ML-r2SCAN with HSE06 band edges gives Ga_O in tetragonal silver gallium oxide (No. 122) (remark: further charges may be stable) a transition level above valence band (0/-1) of 1.8 eV.

ML-r2SCAN+rVV10 gives PbSe (111) on top of GdVO₄ (100) (remark: this method failed a lab check) a work of separation of 0.3 J/m².